Machine-learning estimates, not calculations

estimated HSE06 predicts that Cl occupying one Si site and Sb at a site normally held by C side by side in 4H-SiC (space group P63mc) (remark: shallow levels aren't counted) has a transition level below conduction band (+1/0) of 1.17 eV.
ML-estimated r2SCAN predicts that Be_Zr with a neighbouring V_Zr in the -6 charge state in tetragonal ZrO2 has a migration barrier of 2.08 eV.
surrogate HSE06 gives a complex of a Zn atom occupying a Hf site and a Zr atom at an interstitial site in HfZrO4 (space group Pc) (an ordered alloy) (remark: shallow levels aren't counted) a transition level above valence band (-2/-3) of 5.31 eV.
surrogate HSE06 gives silver substituting for silicon next to a gold atom occupying a silicon site in Si-I a binding energy, neutral complex from neutral partners of 1.72 eV.